Values estimated by a neural network for real and hypothetical materials (not simulated directly):

At the ML-r²SCAN+rVV10 with HSE06 band edges level, the trigonal SnSe₂(0001)/orthorhombic Mg₂PN₃(100) interface shows a valence band offset (SnSe₂ relative to Mg₂PN₃) of -0.41 eV.
According to ML-r²SCAN+rVV10, CsRbGaSbP (P1, No. 1) has a Tr(κL)/3 of the isotopically pure material at room temperature (BTE, r2SCAN functional) of 0.43 W/mK.
At the ML-r²SCAN+U level, Ba₂CoRuO₆ (Cm, No. 8) shows a shear modulus G of 59 GPa.
At the ML-hybrid DFT (HSE06) level, La₂Se₂S (Cmcm, No. 63) shows a clamped-ion dielectric permittivity ε(∞) of 6.88.